Estimates, from a fitted model

For each compound: ML-estimated Debye characteristic temperature [K]; ML-estimated thermal conductivity [W/m·K]; ML-estimated H_V [gigapascals]
Ca0.9La0.21Ti0.79Co0.1O3 596, 1.95, 8.0
ScSe0.9341S0.0289 341, 10.7, 3.45
Cu0.2Ag0.8Se2 194, 1.25, 1.56
W7C3 427, 18.2, 16.5
TiV2Ga4 467, 6.0, 5.4
SmPtAg [P63/mmc] 208, 22.0, 3.69
Pr2Si5Ni3 451, 18.4, 8.4
LaTe2Rh3 235, 9.6, 3.85
Sn2ZnI8Cl2 110, 0.483, 0.83
Sr2ZnSe0.55W0.45O6 385, 1.77, 6.8
ZrSb0.05P1.95 509, 8.3, 8.6
TbTiNb 214, 11.0, 2.19
SrCoSi3 439, 21.0, 6.7
Na2Zn2Sn2O7 419, 3.25, 5.1
BaNiPF [P4/nmm] 292, 5.9, 4.04
PrIn7Ni2 230, 28.1, 2.90
KCNCl 191, 1.31, 0.71
Si8W11 [Pnma, #62] 454, 14.2, 14.3
Sr2CuTe0.85W0.15O6 394, 2.57, 7.5
Ca2ZnWO6 436, 2.44, 7.6
Si7Nb3 687, 25.3, 12.4
NaAgSe 215, 0.78, 0.55
NdIrSn5 229, 13.8, 3.10
Al3Pd10Ru 321, 22.6, 3.58
TaGaRh 282, 7.7, 7.3
LaFePO0.97F0.03 362, 3.76, 5.5
CErTi2 396, 18.9, 4.70
Mn0.2Pt0.8 265, 40.1, 2.16
Li2GeW3O8 436, 4.39, 10.4
Eu2W2Co 202, 5.4, 3.21
ScB2CRh2 428, 25.4, 10.5
LuB2Ir 387, 10.1, 15.8